Properties predicted by machine learning for known or invented materials:

## GaP0.8125Sb0.1875/Zn0.1875Cd0.5Mg0.3125S0.4375Se0.5625 on InP(001)
ML-HSE06+SOC results
remark: this method failed a lab check
hole barrier from the first layer into the second: 1.42 eV

## In0.5Al0.1875Ga0.3125As/AlGaSb (37.5% Al) heterostructure on a (001) GaSb substrate
ML-HSE06+SOC results
remark: this method failed a lab check
hole barrier from the first layer into the second: -0.36 eV

## In0.5625Al0.25Ga0.1875As/InGaSb (18.75% In) heterostructure on a (001) InP substrate
ML-HSE06+SOC results
remark: this method failed a lab check
hole barrier from the first layer into the second: -1.06 eV

## Al0.9375Ga0.0625Sb/Al0.875Ga0.125Sb on InP(001)
ML-HSE06+SOC results
remark: this method failed a lab check
hole barrier from the first layer into the second: -0.02 eV